Estimated by a model fitted to DFT

## monoclinic ZrO2, Ga_Zr-W_Zr pair
surrogate HSE06 results
binding energy when E_F lies at the conduction band's bottom: 0.01 eV

## wurtzite GaN, H interstitial beside Mo replacing a Ga atom
ML-estimated HSE06 results
complex binding energy for total charge -1: 0.86 eV